formula & symmetry & system & theory & remark & E(−/0) - E$_{VBM}$ [eV] \\
\hline
Li4Ca2MgSi2N6 & C2/m & N vacancy & ML-r2SCAN with HSE06 band edges & further charges may be stable & 3.97 \\
B3 Ga1 N4 & Pm & antisite nitrogen on the boron sublattice & ML-r2SCAN with HSE06 band edges & further charges may be stable & 3.13 \\
Ag3 Ge3 P6 Sn2 & I$\bar{4}$3m & silicon on the phosphorus site & ML-DD-RSH-CAM & further charges may be stable & 0.01 \\
O7 Si2 Y2 & P2$_1$/c & magnesium on the yttrium site & ML-r2SCAN with HSE06 band edges & further charges may be stable & 1.65 \\
Al2 Ga1 Sb3 & Cc & calcium on the gallium site & ML-DFT-HSE06 & further charges may be stable & 0.02 \\
Al3 C3 Sc1 & P6$_3$/mmc & magnesium on the scandium site & ML-DD-RSH-CAM & further charges may be stable & 0.00 \\
Br1 O4 Y3 & Cmcm & gallium on the oxygen site & ML-DFT-HSE06 & further charges may be stable & 4.01 \\
ScAlN2 & Pmc21 & Si on Al's site & ML-DD-RSH-CAM & further charges may be stable & 4.60 \\
Dy2 O11 Te4 & C2/c & nitrogen on the oxygen site & ML-r2SCAN with HSE06 band edges & further charges may be stable; 4f levels left out & 1.38 \\
C$_6$H$_4$N$_4$O$_2$Zn & P2$_1$2$_1$2$_1$ & oxygen vacancy defect & ML-r2SCAN with HSE06 band edges & further charges may be stable & 4.00 \\
Ca2 La2 O11 Pt1 V2 & C2/c & antisite platinum on the lanthanum sublattice & ML-r2SCAN with HSE06 band edges & further charges may be stable & 1.10 \\
As2 B1 K3 & C2/c & beryllium on the boron site & ML-DD-RSH-CAM & further charges may be stable & 1.19 \\
F1 Ga3 O4 & Pc & fluorine vacancy defect & ML-r2SCAN with HSE06 band edges & further charges may be stable & 3.90 \\
As2 Cd1 Si1 & I$\bar{4}$2d & phosphorus on the silicon site & ML-r2SCAN with HSE06 band edges & further charges may be stable & 1.39 \\
ordered Mg$_{0.75}$Hg$_{0.25}$Te & P$\bar{4}$3m & lithium on the mercury site & ML-r2SCAN+rVV10 with HSE06 band edges & further charges may be stable & 0.33 \\
Sr2Sc2O5 & P4/mmm & Li on Sr's site & ML-DFT-HSE06 & further charges may be stable & 0.37 \\
B1 Ga1 In2 S4 & I$\bar{4}$ & magnesium on the indium site & ML-r2SCAN with HSE06 band edges & further charges may be stable & 1.17 \\
La2 O3 & P$\bar{3}$m1 & nitrogen on the oxygen site & ML-PBE0 & further charges may be stable & 2.50 \\
Ba1 F2 O7 Si2 Y2 & P$\bar{1}$ & potassium on the barium site & ML-DFT-HSE06 & further charges may be stable & 0.69 \\
B4C & R-3m & Zn on C's site & ML-DD-RSH-CAM & further charges may be stable & 1.97 \\
Al2Te5 & C2/m & N on Te's site & ML-r2SCAN+rVV10 with HSE06 band edges & further charges may be stable & 0.05 \\
Cu2 K1 Nb1 Se4 & Ama2 & holmium on the copper site & ML-r2SCAN+rVV10 with HSE06 band edges & further charges may be stable; 4f levels left out & 2.00 \\
Hg1 Mg1 P4 Si2 & I$\bar{4}$ & lithium on the mercury site & ML-r2SCAN with HSE06 band edges & further charges may be stable & 0.07 \\
Cr2 Ga1 O8 Rb1 & C2/m & phosphorus on the chromium site & ML-DFT-HSE06 & further charges may be stable & 1.32 \\
Ba2Ta2O7 & C2/m & W on Ta's site & ML-r2SCAN with HSE06 band edges & further charges may be stable & 5.24 \\
Cd2GeSe4 & Pnma & Se on Ge's site & ML-r2SCAN with HSE06 band edges & further charges may be stable & 1.41 \\
YCuSc4S8 & R3m & Fe on Y's site & ML-r2SCAN+rVV10 with HSE06 band edges & further charges may be stable & 1.14 \\
ScBiO3 & I41/a & Mg on Sc's site & ML-DD-RSH-CAM & further charges may be stable & 0.86 \\
Zn2TeSe & P3m1 & Li on Zn's site & ML-DD-RSH-CAM & further charges may be stable & 0.05 \\
Ga2O3 & C2/m & Fe on Ga's site & ML-DFT-HSE06 & further charges may be stable & 3.65 \\
Cu2MgSiSe2S2 & Fmm2 & Sc on Mg's site & ML-r2SCAN with HSE06 band edges & further charges may be stable & 2.18 \\
Cu1 Ge1 N2 & I$\bar{4}$2d & copper vacancy defect & ML-DFT-HSE06 & further charges may be stable & 0.42 \\